Learned estimates of DFT results for real and hypothetical materials.

Calculations on GaCrAsO6 (Pbam) with ML-HSE06 hybrid DFT yield a high-frequency dielectric constant ε∞ of 5.10.
With ML-r2SCAN+U+rVV10 and HSE06, we obtain for CaF2 (#164) a high-frequency dielectric constant ε∞ of 2.04.
Calculations on ML WSe2 in contact with Ag(110) with ML-r2SCAN+rVV10 with HSE06 band edges (remark: this method failed a lab check) yield an electron Schottky barrier of 0.49 eV.
Calculations on a-Ta2O5-BaO-TiO2 (22 mol% BaO and 8.5 mol% TiO2, balance Ta2O5) with ML-r2SCAN+rVV10 (remark: a learned potential made the glass) yield a mass per unit volume of 7.20 g cm⁻³.
Calculations on monolayer WSe2 on Mo(110) with ML-r2SCAN+rVV10 yield an unrelaxed work of separation W_sep of 1.32 J/m2.
Calculations on pyrochlore Er2Ti2O7 with ML-DD-r2SCANH (remark: 4f levels left out) yield a predicted VBM–CBM gap of 5.01 eV.
Calculations on ThAgIn3 (#107) with ML-r2SCAN meta-GGA yield a bulk modulus B0 of 77 GPa.
With ML-r2SCAN+U and PBEsol+U, we obtain for NiHfTiO5 (#62) a high-frequency dielectric constant ε∞ of 5.22.
Calculations on ZrAu5 (P-62m) with ML-r2SCAN meta-GGA yield a ħω_p of 4.47 eV.
With ML-HSE06 hybrid DFT, we obtain for KTl7U2O10 (#6) a high-frequency dielectric constant ε∞ of 5.17.
Calculations on a-Si0.68Ta0.32O1.57N0.39 with ML-r2SCAN+rVV10 (remark: a learned potential made the glass) yield an energy of formation of -2.53 eV/atom.
With an ML model of a dielectric-dependent hybrid + SOC, we obtain for β-Al0.25In0.25Ga1.5O3/β-Al1.25Ga0.75O3 on β-Al0.75Ga1.25O3(001) (remark: this method failed a lab check) a valence band offset (β-Al0.25In0.25Ga1.5O3 relative to β-Al1.25Ga0.75O3) of 0.27 eV.
Calculations on a-Al0.78Si0.22O1.32N0.2 with ML-r2SCAN meta-GGA (remark: a learned potential made the glass) yield a low-frequency dielectric constant of 8.0.
With ML-HSE06 hybrid DFT, we obtain for amorphous Sc2O3/Ta2O5-doped SiO2 (9.6 mol% Sc2O3 and 3.4 mol% Ta2O5) (remark: a learned potential made the glass) a predicted bandgap with tail states of 5.60 eV.
With ML-r2SCAN meta-GGA, we obtain for SnGe5Si (#2) a high-frequency dielectric constant ε∞ of 16.6.
Calculations on amorphous SiO2/HfO2 with an oxide layer of 75% Ag and 25% Ta with ML-r2SCAN meta-GGA (remark: a learned potential made the glass; this method failed a lab check; the HfO2 is largely crystalline) yield a threshold-voltage change (ΔVTH) of -0.857 V.
Calculations on Cu3Sb2 (Ibam) with ML-r2SCAN meta-GGA yield a ħω_p of 5.94 eV.
Calculations on KNaTaSiO6 (#166) with ML-r2SCAN meta-GGA yield a resistivity ρ at 300 K of 72 μΩ cm.
With ML-r2SCAN+rVV10 with HSE06 band edges, we obtain for Fdd2 Sr3As4(110) on Cmcm CaPtO3(010) a valence band offset (Sr3As4 relative to CaPtO3) of 1.44 eV.
Calculations on V4AuGaC2 (#187) with ML-GGA-PBEsol yield a modulus of rigidity (G) of 113 GPa.
With ML-r2SCAN meta-GGA, we obtain for C10H18N2O6(1 0 0) surface (#4) (from the bulk band edges) an E_vac − E_VBM of 6.07 eV.
Calculations on Er3CuAl3Ge2 (#189) with ML-r2SCAN meta-GGA yield a resistivity ρ at 300 K of 35.5 μΩ cm.
Calculations on amorphous Si1O1.22N0.52 on In2AsP with ML-r2SCAN with hybrid band edges (remark: a learned potential made the glass; this method failed a lab check) yield an electron barrier height of 4.21 eV.
With ML-r2SCAN with HSE06's shift, we obtain for a-GeO2-SiO2-ZnO-Bi2O3 (molar ratio 54.5:26.2:14.7:4.7) (remark: a learned potential made the glass; this method failed a lab check) a predicted optical gap E_opt from Tauc extrapolation of 4.63 eV.
Calculations on HfSi2O6 (#15) with ML-r2SCAN meta-GGA (remark: without LO-TO splitting) yield a highest-frequency Γ mode without LO–TO splitting of 1113 cm^-1.
With an ML model of a dielectric-dependent hybrid + SOC, we obtain for KTaO3/NaNbxSb1−xO3 (x = 0.5) on a (001) PrScO3 substrate (remark: this method failed a lab check) a conduction band offset (NaNb0.5Sb0.5O3 relative to KTaO3) of 0.19 eV.
With ML-r2SCAN meta-GGA, we obtain for Ba2NiH4 (#62) an effective mass of a hole (m*h) of 3.5 m₀.
Calculations on C2H8Br3CdN (#14) with ML-HSE06 hybrid DFT yield a predicted VBM–CBM gap of 4.67 eV.
With ML-r2SCAN meta-GGA, we obtain for the (010) surface of TbInSiO5 (P212121) (from the bulk band edges) (remark: 4f levels left out) an E_vac − E_VBM of 7.90 eV.
With ML-r2SCAN meta-GGA, we obtain for the a-ZrO2–MnZr interface, interfacial oxygen 4.5 nm⁻² (remark: a learned potential made the glass; this method failed a lab check) an effective work function (EWF) of 3.64 eV.
With ML-r2SCAN+rVV10, we obtain for NbAs(001) (I41md) on HgI2(001) (P42/nmc) (remark: this method failed a lab check) an ideal work of separation (W_sep) of 2.09 J/m2.
With ML-r2SCAN+U, we obtain for Ba2Ca2Mn2Sn5O16 (#62) an electron band mass of 0.34 m₀.